Machine-learning estimates, not calculations

With estimated r2SCAN+rVV10, we obtain for the interface between Ga(010) and fluorite-structured CdF2(111) (remark: this method failed a lab check: a work of adhesion's change between two substrates) a work of separation of 0.99 J/m².
With estimated r2SCAN+rVV10, we obtain for P4/nmm InBi(001) on Pnma Ca2Ge(001) (remark: this method failed a lab check: work of separation) a work of separation of 0.97 J/m².